Rough figures, taken from calculations and perturbed at random

approximate HSE06 predicts that Zn on Ga's site next to a vacancy of Ga in wurtzite GaN in P63mc (remark: Zn_Ga–v_Ga(-4) may not be converged; Zn_Ga–v_Ga can rearrange into a lower defect) has a ε(-3/-4) referenced to the valence band edge of 3.04 eV.

approximate HSE06 predicts that F in place of one C atom in 4H-SiC has a +1/0 level below the conduction band minimum of 0.71 eV.